ML-r2SCAN+rVV10 with HSE06 band edges predicts that ML ZrS3 contacted by Cu(110) (remark: this method failed a lab check) has an electron barrier of 0.2 eV.

ML-r2SCAN+rVV10 with HSE06 band edges predicts that ML phosphorene contacted by Cu(100) (remark: this method failed a lab check) has an electron barrier of 0.4 eV.

ML-r2SCAN+rVV10 with HSE06 band edges gives ML ZrSe3 contacted by W(100) (remark: this method failed a lab check) an electron barrier of 0.1 eV.

ML-r2SCAN+rVV10 with HSE06 band edges gives ML PdSe2 contacted by As(01-12) (remark: this method failed a lab check) an electron barrier of 0.9 eV.

ML-r2SCAN+rVV10 with HSE06 band edges predicts that ML Bi2Te3 contacted by Pd(111) (remark: this method failed a lab check) has an electron barrier of -0.4 eV.

ML-r2SCAN+rVV10 with HSE06 band edges predicts that ML PtTe2 contacted by In(101) (remark: this method failed a lab check) has an electron barrier of 0.6 eV.

ML-r2SCAN+rVV10 with HSE06 band edges predicts that ML BiOBr contacted by TiS2 (remark: this method failed a lab check) has an electron barrier of 1.1 eV.

ML-r2SCAN+rVV10 with HSE06 band edges predicts that monolayer InSe on Td-MoTe2 (remark: this method failed a lab check) has an electron barrier of 0.7 eV.

ML-r2SCAN+rVV10 with HSE06 band edges predicts that ML SnS2 contacted by Nb(110) (remark: this method failed a lab check) has an electron barrier of 1.1 eV.

ML-r2SCAN+rVV10 with HSE06 band edges predicts that ML WSe2 contacted by CoSi2(110) (remark: this method failed a lab check) has an electron barrier of 0.9 eV.

ML-r2SCAN+rVV10 with HSE06 band edges gives ML HfS2 contacted by In(101) (remark: this method failed a lab check) an electron barrier of 0.2 eV.

ML-r2SCAN+rVV10 with HSE06 band edges gives monolayer GaTe on Nb2CS2 (remark: this method failed a lab check) an electron barrier of 1.7 eV.